Surrogate-model predictions

estimated r²SCAN+rVV10 predicts that the cubic HfW2 (100)/tetragonal Sr4As2O (001) interface (remark: this method failed a lab check: work of separation) has a work of separation of 1.9 J/m².

estimated r²SCAN+rVV10 gives the orthorhombic Ag2SO4 (001)/antifluorite Na2Te (111) interface a work of separation of 0.7 J/m².

estimated r²SCAN+rVV10 gives the CrB-type NiB (010)/hexagonal VB2 (10-12) interface a work of separation of 4.1 J/m².

estimated r²SCAN+rVV10 predicts that the trigonal GaPO4 (0001)/hexagonal BeO (11-20) interface has a work of separation of 1 J/m².

estimated r²SCAN+rVV10 gives P4/mmm CuAu(110) on I4/m Ti4O5(101) a work of separation of 3.1 J/m².

estimated r²SCAN+rVV10 predicts that the monoclinic CoGe (110)/L12 Ni3Si (110) interface has a work of separation of 3.8 J/m².

estimated r²SCAN+rVV10 predicts that Fm-3m Pt(110) on Immm V3B4(001) has a work of separation of 5.3 J/m².

estimated r²SCAN+rVV10 gives Pnma BeAl2O4(101) on R-3 MnTiO3(01-12) a work of separation of 2.1 J/m².

estimated r²SCAN+rVV10 predicts that the cubic CuI (110)/tetragonal CdSnAs2 (110) interface has a work of separation of 0.8 J/m².

estimated r²SCAN+rVV10 gives the orthorhombic Pd2B (010)/orthorhombic Mo2C (111) interface a work of separation of 3.6 J/m².

estimated r²SCAN+rVV10 predicts that the orthorhombic Y4C5 (110)/rhombohedral LiPb (10-11) interface has a work of separation of 1.4 J/m².

estimated r²SCAN+rVV10 gives R3m MoS2(0001) on Fm-3m Li3Sb(111) a work of separation of 0.5 J/m².

estimated r²SCAN+rVV10 gives the hexagonal Hf (10-10)/orthorhombic Cu3Ge (001) interface a work of separation of 3.5 J/m².

estimated r²SCAN+rVV10 predicts that the tetragonal SrNb4O6 (001)/B2 TiRe (100) interface has a work of separation of 2 J/m².

estimated r²SCAN+rVV10 predicts that the trigonal Zr5Te6 (11-20)/tetragonal TaMoN (001) interface has a work of separation of 1.6 J/m².

estimated r²SCAN+rVV10 predicts that the MAX-phase Ti2AlN (10-10)/orthorhombic Pt2Ge3 (100) interface has a work of separation of 2.3 J/m².